Learned estimates of DFT results for known or invented materials (not simulated directly)

Within ML-r2SCAN+U, the (10-11) surface plane of titanium oxide Ti₂O₃ [R-3c] (from the bulk band edges) is found to have an electron affinity of 3.1 eV.

Within ML-DFT-HSE06, a Pr₂Ge₂O₇(331) slab [Fd-3m] (from the bulk band edges) (remark: 4f levels left out) is found to have an electron affinity of 2.7 eV.

The (11-20) surface plane of rubidium bismuth chloride RbBiCl₆ [R-3] (from the bulk band edges) was studied in ML-DFT-HSE06, where its electron affinity equals 6.1 eV.

a Ni₂FeTeO₆(001) slab [P1] (from the bulk band edges) was studied in ML-DFT-HSE06, where its electron affinity equals 3.5 eV.

The (101) surface of Ba2TiO4 [Pnma] (from the bulk band edges) was studied in ML-DFT-HSE06, where its electron affinity equals 0.0 eV.

Within ML-r2SCAN+rVV10, a B₂₀H₂₆O₁₆Zn₂(001) slab [P-1] (from the bulk band edges) is found to have an electron affinity of 1.8 eV.

The (100) surface plane of barium calcium silicide BaCaSi [Pnma] (from the bulk band edges) was studied in ML-DFT-HSE06, where its electron affinity equals 1.4 eV.

Within ML-r2SCAN+U, the (100) surface plane of hafnium tantalum oxide HfTaO₄ [I4₁md] (from the bulk band edges) is found to have an electron affinity of 3.5 eV.